To the reader: each result here is what a machine-learned model estimates the named functional would give, not a calculation or measurement. Some random noise has been added.

This section concerns the Sb/Si(111) interface with substitutional gallium (remark: an idealized interface), whose segregation energy (dopant energy at the best interface site minus that inside the semiconductor) in surrogate r2SCAN meta-GGA is -1.0 eV.
Here the complex binding energy (positive if bound) for neutral pair from neutral constituents for a defect pair of an Ag interstitial defect and an O interstitial defect in diamond cubic Si is given by surrogate HSE06 hybrid DFT as 0.37 eV.
Applied to the (Re_Si + H_i) complex in zinc-blende Si0.5Ge0.5 (atomically ordered alloy), surrogate HSE06 hybrid DFT gives the binding energy of the complex (energy released on pairing) for neutral defects as 2.4 eV.
In the case of As on Ge's site next to interstitial F in zinc-blende SiGe (F-43m, an ordered alloy), the pair binding energy (neutral pair from neutral constituents, positive means attraction) from surrogate HSE06 hybrid DFT is 1.4 eV.
Entry for a nickel interstitial defect next to a substitutional silicon impurity at the selenium site in ZnSe: surrogate HSE06 hybrid DFT binding energy E$_{b}$ (positive means attraction) for neutral defects = 3.0 eV.
For reference, the surrogate r2SCAN meta-GGA segregation energy (minimum dopant energy over interface sites minus its energy within the semiconductor) for the Mg_Ge substitutional defect located at the Ge(111)/PtSi boundary (remark: an idealized interface) is -2.1 eV.
For the pair binding energy (neutral defects, positive = bound) of O in an interstitial position complexed with Y incorporated on the In sublattice in CuAu-I ordered InGaAs₂ (P4̄m2, chemically ordered alloy), surrogate HSE06 hybrid DFT yields 0.7 eV.
With the surrogate r2SCAN meta-GGA functional, the dopant segregation energy (best interface site relative to the semiconductor interior, negative if the interface is preferred) for an interstitial molybdenum atom at the interface between YZn and Si(110) (remark: an idealized interface) works out to about -2.5 eV.
The surrogate HSE06 hybrid DFT number for the association energy (energy released on pairing) for neutral pair from neutral constituents of the complex formed by H at an interstitial site and a Sb atom occupying a Zr lattice site in monoclinic ZrO2 (P21/c) is 0.78 eV.
System: the As–Cl complex ($\mathrm{As_{O}}$–$\mathrm{Cl_{i}}$) in zircon-type ZrSiO$_4$; functional: surrogate HSE06 hybrid DFT; pair binding energy (neutral pair from neutral constituents, positive = bound): 2.8 eV.
Evaluating the interstitial trapping energy for diamond cubic silicon (Fd-3m, cubic) containing the W_i defect attached to a vacant site bordered by four Te in substitutional positions (remark: all defects neutral) with surrogate HSE06 hybrid DFT gives about 0.1 eV.
Surrogate r2SCAN+rVV10 predicts the work of separation (relaxed separated slabs minus the joined interface, per unit area, with the impurity on its preferred side) for Ir(111)/MoB2(01-12) with 1.0e15 manganese atoms per square centimetre between film and substrate (remark: this method has passed no lab check, and failed one on pairs that react) to be about 5.8 J/m^2.
